Neural-network predictions for known or invented materials (not first-principles results).

Ba1 In3 Ru1 (P1) by ML-r2SCAN -> predicted energy band gap 0.00 eV